Machine-learning estimates, not calculations

[surrogate r2SCAN+rVV10] Fd-3m PrMg2(100) on Fm-3m TiN(100): ideal work of separation (W_sep) = 1.8 J/m2
[surrogate r2SCAN+rVV10] TaN(10-10) (P-62m)/tetragonal V3B2(100): ideal work of separation (W_sep) = 4.6 J/m2
[surrogate r2SCAN+rVV10] rhombohedral Bi(01-12)/cubic YH2(111): ideal work of separation (W_sep) = 1.38 J/m2
[surrogate r2SCAN+rVV10] CuZn(110) coating on SiO2(101) (α-cristobalite type) (remark: this method failed a lab check: a work of adhesion's change between two substrates): separation work = 0.29 J/m2
[surrogate r2SCAN+rVV10] Ga(010) coating on aluminium diboride-type ScB2(10−11) (remark: this method has passed no lab check, and failed one on pairs that react): separation work = 2.31 J/m2
[surrogate r2SCAN+rVV10] cubic Ir(111)/hexagonal CdS(10-10) (remark: this method failed a lab check: work of separation): ideal work of separation (W_sep) = 1.68 J/m2
[surrogate r2SCAN+rVV10] orthorhombic BaPd(010)/cubic CoSi2(110): ideal work of separation (W_sep) = 1.57 J/m2
[surrogate r2SCAN+rVV10] cubic ThN(100)/face-centered cubic Pb(100): ideal work of separation (W_sep) = 1.51 J/m2
[surrogate r2SCAN+rVV10] rhombohedral Pt2Te3(0001)/hexagonal SrPd5(10-10): ideal work of separation (W_sep) = 1.72 J/m2
[surrogate r2SCAN+rVV10] orthorhombic Pt2Ge3(001)/orthorhombic PdSi(011): ideal work of separation (W_sep) = 2.49 J/m2
[surrogate r2SCAN+rVV10] Pnma Nb2C(100) on P-3m1 Ti2O(0001): ideal work of separation (W_sep) = 4.35 J/m2
[surrogate r2SCAN+rVV10] Cmcm ScGe2(010) on P-43m Cu3VS4(100) (remark: this method failed a lab check: work of separation): ideal work of separation (W_sep) = 1.86 J/m2
[surrogate r2SCAN+rVV10] tetragonal AgAlS2(110)/trigonal HfS2(0001): ideal work of separation (W_sep) = 0.21 J/m2
[surrogate r2SCAN+rVV10] CsCl-type HoRh(111)/hexagonal LaCu2(10-11): ideal work of separation (W_sep) = 2.88 J/m2
[surrogate r2SCAN+rVV10] antifluorite Rh2P(110)/tetragonal Ba2ZnN2(001) (remark: this method failed a lab check: work of separation): ideal work of separation (W_sep) = 1.26 J/m2
[surrogate r2SCAN+rVV10] TiSi2(021) (Cmcm)/tetragonal MnIr(110): ideal work of separation (W_sep) = 4.16 J/m2
[surrogate r2SCAN+rVV10] cubic ThN(100)/hexagonal Re(0001): ideal work of separation (W_sep) = 2.92 J/m2
[surrogate r2SCAN+rVV10] Fddd TiSi2(010) on P4/mmm PdHg(111): ideal work of separation (W_sep) = 2.82 J/m2
[surrogate r2SCAN+rVV10] Ni(001) coating on shcherbinaite-type V2O5(001) (remark: this method failed a lab check: a work of adhesion's change between two substrates): separation work = 1.34 J/m2
[surrogate r2SCAN+rVV10] orthorhombic AuSn4(010)/orthorhombic NiGe(001): ideal work of separation (W_sep) = 1.48 J/m2
[surrogate r2SCAN+rVV10] cubic Ir(110)/NaCl-type TbAs(100): ideal work of separation (W_sep) = 3.21 J/m2
[surrogate r2SCAN+rVV10] hexagonal TaS2(0001)/cubic TaC(100): ideal work of separation (W_sep) = 1.17 J/m2
[surrogate r2SCAN+rVV10] cubic Yb(111)/trigonal SiO2(01-11) (remark: this method failed a lab check: work of separation): ideal work of separation (W_sep) = 2.33 J/m2
[surrogate r2SCAN+rVV10] Fm-3m Rh(100) on P4/mmm CuAu(101): ideal work of separation (W_sep) = 3.58 J/m2
[surrogate r2SCAN+rVV10] Pbam Ca2SnO4(101) on F-43m YPtSb(110): ideal work of separation (W_sep) = 1.5 J/m2
[surrogate r2SCAN+rVV10] hexagonal AlB2(0001)/hexagonal Sc5Ge3(10-10): ideal work of separation (W_sep) = 3.77 J/m2
[surrogate r2SCAN+rVV10] Sr(001) coating on X1 oxyorthosilicate-type La2SiO5(−101) (remark: this method failed a lab check: a work of adhesion's change between two substrates): separation work = 0.67 J/m2
[surrogate r2SCAN+rVV10] face-centered cubic Pb(111)/face-centered cubic Rh(111): ideal work of separation (W_sep) = 2.83 J/m2
[surrogate r2SCAN+rVV10] tetragonal Ti4O5(001)/cubic TaN(100): ideal work of separation (W_sep) = 1.76 J/m2
[surrogate r2SCAN+rVV10] cubic V3Si(111)/cubic Ge(111) (remark: this method failed a lab check: work of separation): ideal work of separation (W_sep) = 3.56 J/m2
[surrogate r2SCAN+rVV10] hexagonal V2AlC(0001)/cubic LuPd(100): ideal work of separation (W_sep) = 3.63 J/m2
[surrogate r2SCAN+rVV10] monoclinic MoO2(010)/tetragonal LaCuOS(001) (remark: this method failed a lab check: work of separation): ideal work of separation (W_sep) = 0.87 J/m2